ML-r2SCAN+rVV10 with HSE06 band edges predicts that a Cu3VSe4 (110) [P-43m]/Si (100) [Fd-3m] stack has a VBO (Cu3VSe4 relative to Si) of -0.43 eV.

ML-r2SCAN+rVV10 with HSE06 band edges gives Pm-3m K3AuO(110) on Pm-3m SrTiO3(110) a VBO (K3AuO relative to SrTiO3) of 2.54 eV.

ML-r2SCAN+rVV10 with HSE06 band edges gives Fm-3m RbCl(110) on Pm-3m CsPbCl3(110) a VBO (RbCl relative to CsPbCl3) of -2.50 eV.

ML-r2SCAN+rVV10 with HSE06 band edges predicts that a RbTmS2 (0001) [R-3m]/CaO (100) [Fm-3m] stack (remark: 4f levels left out) has a VBO (RbTmS2 relative to CaO) of 3.08 eV.

ML-r2SCAN+rVV10 with HSE06 band edges gives P-3m1 Pr2O3(0001) on P-42m AgIn5Se8(001), fit 2 (remark: 4f levels left out) a VBO (Pr2O3 relative to AgIn5Se8) of -0.73 eV.

ML-r2SCAN+rVV10 with HSE06 band edges gives a BaO (100) [Fm-3m]/CaGa2As2 (10-14) [R-3m] stack a VBO (BaO relative to CaGa2As2) of -3.32 eV.

ML-r2SCAN+rVV10 with HSE06 band edges gives a Sm2O2S (01-11) [P-3m1]/SrTiO3 (110) [Pm-3m] stack (remark: 4f levels left out) a VBO (Sm2O2S relative to SrTiO3) of 1.24 eV.

ML-r2SCAN+rVV10 with HSE06 band edges gives a CaF2 (111) [Fm-3m]/PbO (100) [Pbcm] stack a VBO (CaF2 relative to PbO) of -4.12 eV.